Machine-learning estimates, not calculations

cubic SrMg(100) grown on cubic MgSe2(100) by surrogate r2SCAN+rVV10 (remark: this method failed a lab check: work of separation) → interfacial work of separation 3.32 J m⁻²
CrB-type TaB(111) grown on fcc Rh(111) by surrogate r2SCAN+rVV10 → interfacial work of separation 5.6 J m⁻²